# Learned estimates of DFT results for known or invented materials (not simulated directly)

Calculations on a-Y12.4Al11.6Si10.5Mg4.3O61.2 with ML-r2SCAN meta-GGA (remark: a learned potential made the glass) yield a formation energy of -3.29 eV/atom.

Calculations on a monoclinic MoO2(010)/Sc2O3(100) Schottky contact with ML-r2SCAN+rVV10 with HSE06 band edges (remark: this method failed a lab check) yield a ΦBn of 2.59 eV.